At the ML-HSE06 level, amorphous Si62Al38 oxynitride with 8% N (remark: a learned potential made the glass) shows a predicted band gap Eg including band-tail states of 5.08 eV.
At the ML-HSE06 level, non-crystalline Si-Mg-O-N (cation ratio Si:Mg = 70:30, N/(N+O) = 0.23) (remark: a learned potential made the glass) shows a predicted band gap Eg including band-tail states of 4.51 eV.